Machine-learning estimates, not calculations

estimated HSE06 predicts that a single N atom replacing O immediately neighbouring the H interstitial in cubic CeO2 has a binding energy, neutral complex from neutral partners of 2.63 eV. surrogate HSE06 gives B in place of one Si atom beside substitutional Ag on the Hf sublattice in hafnon, HfSiO4 a charge-neutral pair binding energy of 1.18 eV. surrogate HSE06 predicts that K on Ga's site next to W on In's site in InGaZnO4 (P2/m) (an ordered alloy) has a binding energy (positive if they attract) (between neutral defects) of 4.65 eV. ML-predicted HSE06 gives B substituting for Ga paired with Ti in place of one Ga atom in zinc-blende GaAs (F-43m) a binding energy (positive if they attract) (B_Ga(0) + Ti_Ga(0) → B_Ga–Ti_Ga(0)) of 0.04 eV. surrogate HSE06 gives magnesium replacing a zirconium atom beside calcium substituting for zirconium in baddeleyite (ZrO2) a binding energy, neutral complex from neutral partners of 0.97 eV. surrogate HSE06 predicts that P on Ge's site next to Te on Ge's site in germanium has a binding energy (positive if they attract) (Fermi level at mid-gap) of -0.41 eV. surrogate HSE06 predicts that the Br_O-Zn_Ga complex in beta-Ga2O3 (C2/m) has a binding energy of the pair in charge state 0 of 0.89 eV. surrogate HSE06 gives a single O interstitial as a nearest neighbour of one Ge atom in place of a host C atom in 4H-SiC a reaction energy gain for Ge_C(0) + O_i(-2) → Ge_C–O_i(-2) of 0.09 eV. estimated HSE06 gives Zr occupying one In site immediately neighbouring N at an interstitial site in bixbyite In2O3 a Fermi-level-dependent binding energy at the conduction band's bottom of 1.06 eV. ML-HSE06 predicts that the Be interstitial as a nearest neighbour of an extra Li atom between lattice sites in Si-I has a defect-pair binding energy for Be_i(0) + Li_i(+1) → Be_i–Li_i(+1) of 0.45 eV. ML-HSE06 gives a nearest-neighbor pair of a Mg atom occupying a Ge site and a Hf_Ge substitution in quartz-type GeO2 a binding energy of the -1 complex of 0.55 eV. surrogate HSE06 predicts that the B_Si-Be_Si pair in beta-Si3N4 (P63/m) has a binding energy of the complex formed via B_Si(-1) + Be_Si(-2) → B_Si–Be_Si(-3) of -1.24 eV.